About these data: all values are estimated by a machine-learned model of the named method and are neither calculated nor measured. Some random noise has been added.

The ML-HSE06 result for the defect-defect binding energy of the 1NN complex of one Ti atom in an interstitial position with the Pt_Ti substitutional defect in rutile TiO2 (remark: all defects neutral) is about 2.11 eV.
The predicted interstitial binding energy (relative to the existing neutral cluster and a distant neutral interstitial, positive if bound) for the defect in Ge made by adding the Zr interstitial to a single Si3V defect, using ML-HSE06, is 3.3 eV.
[ML-r2SCAN+rVV10] The interfacial work of separation for the interface between Ru(0001) and B-ended ScB2(11-21) (aluminium diboride structure) containing a sheet density of 5.6e14 Mn atoms per cm² (remark: this method has passed no lab check, and failed one on pairs that react) is 5.2 J/m2.
[ML-HSE06] The pair binding strength (energy by which the neutral pair lies below its separate neutral constituents) for a complex of Re substituting for Si and a single Nb interstitial at nearest-neighbour separation in SiGe is 2.3 eV.
This section concerns a layer of W(110) on a substrate of rock salt-type NaF(001) with 14.4 atoms/nm² of O sandwiched between them (remark: not checked against measurements), whose work of adhesion (energy per area to part the interface into relaxed surfaces, leaving the impurity where the energy is lower) in ML-r2SCAN is 0.3 J/m².
In this work, the sequential binding energy (energy with which the preformed neutral cluster holds one further neutral interstitial) for the defect in Ge made by adding the O_i defect to the SbV cluster at the ML-HSE06 level is about 1.6 eV.
As for the YPb2/Si(001) heterointerface hosting an extra Zr atom between lattice sites (remark: an idealized interface), the segregation energy per atom (most stable interface position minus a position inside the semiconductor) with ML-r2SCAN comes out at about -1.6 eV.
ML-r2SCAN predicts the segregation energy (final minus initial energy as the dopant leaves the semiconductor interior for the best interface site) for S at an interstitial site at the boundary between Si(001) and a film of Pb (remark: an idealized interface) to be -2.8 eV.
Evaluating the minimum segregation energy (interface minus semiconductor interior, at the most favourable site) for an extra O atom between lattice sites at the interface of Si(110) with an overlayer of Er (hcp) (remark: an idealized interface) with ML-r2SCAN gives -3.1 eV.
